Machine-learning estimates, not calculations

ML-estimated HSE06 run on 4H-SiC, nearest-neighbour configuration of F occupying one C site and one Na atom in an interstitial position finished: charge-neutral pair binding energy = 1.96 eV
ML-estimated HSE06 run on α-Al2O3, Fe at a site normally held by Al with one Zr atom in place of a host Al atom as its nearest neighbour finished: binding energy for Fe_Al(-1) + Zr_Al(0) → Fe_Al–Zr_Al(-1) = 0.84 eV